Estimated by a model fitted to DFT

formula  symmetry  case  theory  remark  result
diamond cubic Si  -  Mn in an interstitial position neighboring Mn in an interstitial position  ML-predicted DFT-HSE06  shallow levels aren't counted  charge-state transition level (1+/0) referenced to the VBM 0.87 eV
hafnon (HfSiO₄)  -  H in an interstitial position neighboring a S atom occupying an O lattice site  ML-estimated DFT-HSE06  -  complex binding energy for neutral defects (positive = bound) 0.39 eV
quartz (SiO₂)  P3₂21  Zr atom occupying a Si lattice site neighboring a Lu atom occupying a Si lattice site  ML-DFT-HSE06  -  complex binding energy for n-type limit, EF = Ec (positive = bound) -0.43 eV
theta-Al₂O₃  -  Mn atom occupying an Al lattice site neighboring a C atom occupying an Al lattice site  estimated DFT-HSE06  -  complex binding energy for C_{Al}′′ + Mn_{Al}′ ⇌ (C_{Al}-Mn_{Al})′′′ (positive = bound) -0.04 eV
Y2O3  Ia-3  P migration by the interstitial mechanism, bixbyite, charge +3  estimated DFT-r2SCAN  -  migration barrier 1.84 eV
2H-WSe₂  -  Na atom occupying a W lattice site neighboring a Ga atom occupying a W lattice site  ML-predicted DFT-HSE06  shallow levels aren't counted  charge-state transition level (0/1-) referenced to the VBM 0.45 eV
h-BN  -  F in an interstitial position neighboring an In atom occupying a B lattice site  ML-DFT-HSE06  shallow levels aren't counted  charge-state transition level (1+/0) referenced to the VBM 0.96 eV
monoclinic HfO2  P21/c  Hf on O's site next to P on Hf's site  ML-DFT-HSE06  shallow levels aren't counted  charge-state transition level (5+/3+) under the CBM 3.02 eV
C54 TiSi₂  -  O interstitial migration  ML-DFT-r2SCAN  -  migration barrier 0.96 eV
α-Ge  -  N in an interstitial position neighboring Li in an interstitial position  ML-estimated DFT-HSE06  -  complex binding energy for Liᵢ• + Nᵢ′ ⇌ (Liᵢ-Nᵢ)× (positive = bound) 1.05 eV
periclase (MgO)  -  P atom occupying an O lattice site neighboring a Li atom occupying a Mg lattice site  ML-DFT-HSE06  shallow levels aren't counted  charge-state transition level (2+/0) referenced to the VBM 1.81 eV
SiC  F-43m  La migration by the vacancy mechanism, 3C, on C's site, paired with a vacancy of C, charge +3  surrogate DFT-r2SCAN  -  migration barrier 6.09 eV
wurtzite GaN  P6₃mc  Sn atom occupying a Ga lattice site neighboring a Na atom occupying a Ga lattice site  ML-DFT-HSE06  -  complex binding energy for n-type limit, EF = Ec (positive = bound) 0.91 eV
bixbyite In2O3  Ia-3  vacancy of In next to interstitial Be  surrogate DFT-HSE06  shallow levels aren't counted  charge-state transition level (2+/0) referenced to the VBM 1.13 eV
HfZrO₄  Pc  W atom occupying a Zr lattice site neighboring a P atom occupying a Hf lattice site, ordered alloy  ML-predicted DFT-HSE06  shallow levels aren't counted  charge-state transition level (2-/3-) referenced to the VBM 4.93 eV
wurtzite ZnO  P6₃mc  H in an interstitial position neighboring a B atom occupying a Zn lattice site  surrogate DFT-HSE06  -  complex binding energy for n-type limit, EF = Ec (positive = bound) 0.08 eV